compound	space group	case	theory	result
Si3H3N3O2	P21/c	-	ML-r2SCAN+rVV10	Debye temperature from the first moment of the phonon density of states 1687 K
RuIn6Tl2	P-62m	-	ML-r2SCAN+rVV10	ε2 at 0.5 eV excluding the intraband (Drude) term 119
ZnTm2O4	Pnma	neutral vacancy on the Tm sublattice, Tm-rich conditions	ML-r²SCAN	formation energy before relaxation 15.9 eV
Heusler Cu2TiAl	-	-	ML-r²SCAN	Ranganathan–Ostoja-Starzewski anisotropy index 1.91
C3H5NO3	P21/c	-	ML-r2SCAN with spin–orbit coupling	r²SCAN bandgap including SOC 5.02 eV
CaBe3O4	P-62c	-	ML-r²SCAN	ΔE(VB1–VB2) 0.007 eV
Mg4CuZr3	Pmm2	-	ML-r²SCAN	real permittivity ε′ at 633 nm -6.4
SrMg3SnN4	Cm	-	ML-r²SCAN	stiffness coefficient c12 63 GPa